Machine-learning estimates for real and hypothetical materials (not first-principles results).

[ML-r2SCAN] ordered MgSi₂.₅Sn₀.₅GeO₈ (space group P1̄, no. 2): refractive index = 1.75
[ML-r2SCAN] Sc₂NiPt₃ intermetallic (space group P4/mmm, no. 123): interband ε2 (0.75 eV) = 39.9
[ML-r2SCAN] Nb₄WMn₅ intermetallic (space group P4/mmm, no. 123): unscreened plasma energy of free electrons = 4.49 eV
[ML-r2SCAN+rVV10] Mn₂GeSe₄ (space group I4̄, no. 82): highest longitudinal phonon frequency at gamma = 287 cm-1
[ML-r2SCAN] NiRh₂Mg intermetallic (space group P4/mmm, no. 123): permittivity at 633 nm (ε2) = 21.8
[ML-r2SCAN] YCuLu4S8 (space group R3m): electron mass (in the ab plane) = 0.57 m_e
[ML-r2SCAN] Ag2MgFeF6 (space group C2/m): distance to the next conduction band = 2.95 eV
[ML-r2SCAN+rVV10 with HSE06 band edges] Fm-3m Rb2SnCl6(100) on R-3 CaSnO3(10-14), fit 2: conduction offset (film less substrate) = -1.28 eV
[ML-r2SCAN] GdSb₂Ag₂ (space group P4/mbm, no. 127): reflectance (450 nm) = 49.2 %
[ML-r2SCAN] yttrium palladium boride (YPdB₄) (space group I4/mmm, no. 139): Poisson ratio = 0.236
[ML-r2SCAN] Ba₂Ca₃Ag₄ intermetallic (space group P2₁/c, no. 14): universal anisotropy index = 0.41
[ML-r2SCAN] U3IrS (space group Cmcm): sunlight absorbed by an opaque piece = 39.6 %